Estimates for ideal, clean interfaces

ML-estimated r2SCAN+rVV10 gives BaAg2(011) [Imma] on a Mg2SiO4(100) [Pnma] substrate (remark: this method failed a lab check: work of separation) a work of separation of 1.36 J/m².
ML-estimated r2SCAN+rVV10 predicts that NbN(10-10) [P-6m2] on a VTc(110) [Pm-3m] substrate has a work of separation of 3.94 J/m².
ML-estimated r2SCAN+rVV10 predicts that WB2(0001) [P6_3/mmc] on an YCu5(10-10) [P6/mmm] substrate has a work of separation of 3.57 J/m².
ML-estimated r2SCAN+rVV10 predicts that Ca3SiO(100) [Pnma] on a NaI(100) [Fm-3m] substrate has a work of separation of 0.42 J/m².
ML-estimated r2SCAN+rVV10 predicts that MoSi2(101) [I4/mmm] on a RbO(011) [Immm] substrate (remark: this method failed a lab check: work of separation) has a work of separation of 0.63 J/m².
ML-estimated r2SCAN+rVV10 predicts that NdZn(100) [Pm-3m] on a Na(111) [Im-3m] substrate has a work of separation of 0.99 J/m².
ML-estimated r2SCAN+rVV10 predicts that Pn-3m SiC2N4(100) on P4/nmm SrHBr(001) has a work of separation of 0.5 J/m².
ML-estimated r2SCAN+rVV10 predicts that FeCo(110) [Pm-3m] on a FeAl6(001) [Cmcm] substrate has a work of separation of 4.1 J/m².
ML-estimated r2SCAN+rVV10 predicts that BaMoO3(110) [Pm-3m] on an YNbO4(010) [C2/c] substrate (remark: this method failed a lab check: work of separation) has a work of separation of 1.21 J/m².
ML-estimated r2SCAN+rVV10 gives P42/mnm TaO2(110) on P4/nmm PrOCl(001) (remark: this method failed a lab check: work of separation) a work of separation of 0.55 J/m².
ML-estimated r2SCAN+rVV10 predicts that Ni3Si(100) [Pm-3m] on a HfZrO4(101) [P-1] [baddeleyite (-101)] substrate (remark: this method failed a lab check: work of separation) has a work of separation of 1.76 J/m².
ML-estimated r2SCAN+rVV10 gives SrTl(100) [Pm-3m] on a SrZrO3(110) [Pm-3m] substrate (remark: this method failed a lab check: work of separation) a work of separation of 1.01 J/m².
ML-estimated r2SCAN+rVV10 gives TiGe2(111) [Fddd] on a C(0001) [P6_3/mmc] substrate a work of separation of 0.42 J/m².
ML-estimated r2SCAN+rVV10 predicts that Ag(100) [Fm-3m] on a TiS2(0001) [P-3m1] substrate (remark: this method failed a lab check: work of separation) has a work of separation of 1.23 J/m².
ML-estimated r2SCAN+rVV10 gives VRh3(100) [Pm-3m] on a TiGa3(112) [I4/mmm] substrate a work of separation of 4.45 J/m².
ML-estimated r2SCAN+rVV10 gives NbGe2(10-11) [P6_222] on an YCu5(10-10) [P6/mmm] substrate a work of separation of 2.63 J/m².